Estimated by a model fitted to DFT

ML-predicted DFT-HSE06 predicts that Be on Zn's site next to Si on Se's site in zinc-blende ZnSe in F-43m has a binding energy (positive if they attract) (Be_Zn(0) + Si_Se(0) → Be_Zn–Si_Se(0)) of 0.26 eV. ML-estimated DFT-HSE06 predicts that the Pd-Li pair (Pd_Si–Li_i) in diamond cubic Si (remark: shallow levels aren't counted) has a transition level above valence band (0/-1) of 0.92 eV. ML-DFT-HSE06 gives the S-vacancy pair (SSe–VW) in 2H-Se2W in P6_3/mmc a binding energy (positive if they attract) (S_Se(0) + v_W(-1) → S_Se–v_W(-1)) of 0.35 eV. estimated DFT-HSE06 predicts that the Ag-Ti pair (AgGa–TiGa) in beta-Ga2O3 has a binding energy (positive if they attract) (Ag_Ga(+1) + Ti_Ga(+1) → Ag_Ga–Ti_Ga(+2)) of -0.1 eV. ML-DFT-HSE06 gives Al on Y's site next to Mo on Y's site in cubic Y2O3 in Ia-3 (remark: shallow levels aren't counted) a transition level above valence band (+2/+1) of 2.68 eV. surrogate DFT-HSE06 predicts that the As-Ba pair (AsMg–BaMg) in rock-salt MgO (remark: shallow levels aren't counted) has a transition level above valence band (+3/+2) of 2.12 eV. surrogate DFT-HSE06 predicts that the Pt-C pair (Pt_C–C_i) in diamond (C) has a binding energy (positive if they attract) (Pt_C(+1) + C_i(+1) → Pt_C–C_i(+2)) of 3.35 eV. ML-predicted DFT-r2SCAN predicts that interstitial Se (Se_i) diffusion in O2Ti in I4_1/amd (anatase, q=0) has a migration barrier of 1.1 eV. ML-estimated DFT-HSE06 predicts that the vacancy-K pair (V_O–K_i) in A-type La2O3 has a binding energy (positive if they attract) (between neutral defects) of 0.72 eV. ML-predicted DFT-HSE06 predicts that the C-In pair (CZr–InZr) in monoclinic O2Zr in P2_1/c has a binding energy (positive if they attract) (C_Zr(+2) + In_Zr(0) → C_Zr–In_Zr(+2)) of 1 eV. ML-DFT-HSE06 gives the As-Re pair (AsO–ReSi) in N2OSi2 in Cmc2_1 (remark: shallow levels aren't counted) a transition level above valence band (+3/+2) of 0.18 eV. ML-estimated DFT-HSE06 gives interstitial B (B_i) diffusion in GeO2 in P4_2/mnm (rutile, q=+3) a migration barrier of 1.02 eV. ML-predicted DFT-HSE06 predicts that the Mo-F pair (Mo_Al–F_i) in α-Al2O3 in R-3c has a binding energy (positive if they attract) (Mo_Al(-1) + F_i(-1) → Mo_Al–F_i(-2)) of 0.1 eV. ML-DFT-HSE06 gives Mo on In's site next to a vacancy of P in zinc-blende InP in F-43m a binding energy (positive if they attract) (Mo_In(+1) + v_P(+1) → Mo_In–v_P(+2)) of 0.54 eV. estimated DFT-HSE06 predicts that Ga on Mo's site next to Mg on Mo's site in 2H-MoS2 in P63/mmc (remark: shallow levels aren't counted) has a transition level above valence band (-2/-3) of 1.09 eV. estimated DFT-HSE06 gives Ga on Sr's site next to Zr on Sr's site in tetragonal SrTiO3 in I4/mcm (remark: shallow levels aren't counted) a transition level below conduction band (+3/+1) of 0.24 eV. ML-estimated DFT-HSE06 predicts that Fe on Hf's site next to Mg on Hf's site in monoclinic HfO2 in P21/c has a binding energy (positive if they attract) (Fe_Hf(-2) + Mg_Hf(-2) → Fe_Hf–Mg_Hf(-4)) of -0.73 eV. surrogate DFT-HSE06 predicts that the C-Cr pair (C_Sn–Cr_i) in tetragonal OSn has a binding energy (positive if they attract) (C_Sn(0) + Cr_i(+3) → C_Sn–Cr_i(+3)) of 1.28 eV. ML-predicted DFT-HSE06 predicts that the Zr-Li pair (Zr_Si–Li_i) in β-N4Si3 in P6_3/m has a binding energy (positive if they attract) (between neutral defects) of 1.78 eV. surrogate DFT-HSE06 predicts that S on N's site next to interstitial Li in wurtzite GaN in P63mc has a binding energy (positive if they attract) (S_N(+1) + Li_i(+1) → S_N–Li_i(+2)) of -0.42 eV. surrogate DFT-HSE06 gives the Ga-Mg pair (GaAs–MgGa) in zinc-blende AsGa in F-43m a binding energy (positive if they attract) (Ga_As(+1) + Mg_Ga(-1) → Ga_As–Mg_Ga(0)) of 0.71 eV. ML-estimated DFT-r2SCAN gives interstitial Mn (Mn_i) diffusion in FOY in R-3m (rhombohedral, q=+1) a migration barrier of 1.98 eV. estimated DFT-r2SCAN predicts that interstitial S (S_i) diffusion in BeO in P6_3mc (wurtzite, q=+2) has a migration barrier of 2.05 eV. estimated DFT-HSE06 gives the C-Ti pair (CGa–TiIn) in CuAu-type In0.5Ga0.5As (alloy in an ordered configuration) a binding energy (positive if they attract) (Fermi level at the valence band's top) of -0.27 eV. ML-DFT-HSE06 predicts that Fe on Al's site next to In on Al's site in wurtzite AlN in P63mc has a binding energy (positive if they attract) (Fe_Al(-1) + In_Al(0) → Fe_Al–In_Al(-1)) of 0.03 eV. estimated DFT-HSE06 gives the Re-vacancy pair (ReW–VS) in 2H-S2W a binding energy (positive if they attract) (Re_W(0) + v_S(-1) → Re_W–v_S(-1)) of 0.91 eV. ML-DFT-HSE06 predicts that the Be-N pair (Be_In–N_i) in c-In2O3 (remark: shallow levels aren't counted) has a transition level above valence band (+1/0) of 2 eV. surrogate DFT-HSE06 predicts that the Ga-N pair (GaCa–NF) in fluorite CaF2 has a binding energy (positive if they attract) (Ga_Ca(+1) + N_F(+1) → Ga_Ca–N_F(+2)) of 0.65 eV. estimated DFT-r2SCAN predicts that interstitial Cr (Cr_i) diffusion in ordered Si0.5Ge0.5 in F-43m (ordered zinc-blende, q=0) has a migration barrier of 0.78 eV. ML-DFT-HSE06 gives the Be-Sr pair (BeCe–SrCe) in ceria (CeO2) in Fm-3m a binding energy (positive if they attract) (Be_Ce(0) + Sr_Ce(0) → Be_Ce–Sr_Ce(0)) of 1.47 eV. surrogate DFT-HSE06 gives Al on Ga's site next to Ge on In's site in InGaZnO4 in P2/m (an ordered alloy) a binding energy (positive if they attract) (Al_Ga(0) + Ge_In(+1) → Al_Ga–Ge_In(+1)) of -0.02 eV. ML-estimated DFT-HSE06 predicts that Ge on Hf's site next to interstitial Fe in HfZrO4 in Pc (an ordered alloy) has a binding energy (positive if they attract) (between neutral defects) of 0.65 eV.